Formula  Symmetry  Functional  Volume [Å³/atom]
BeZn5B4S12  Fdd2  ML-HSE06+D3  16
CaMo$_2$O$_7$  P2$_1$/c, no. 14  ML-r2SCAN  18